Surrogate-model predictions

According to ML-HSE06, a C_O substitution next to a missing zirconium atom in m-ZrO2 (remark: shallow levels aren't counted) has a (-1/-2) level measured from the valence band maximum of 4 eV. At the ML-HSE06 level, Cd at a site normally held by Hf as a nearest neighbour of Li occupying one Zr site in HfZrO4 (Pc) (an ordered alloy) (remark: shallow levels aren't counted) shows a ε(0/-1) − E_V of 0.96 eV.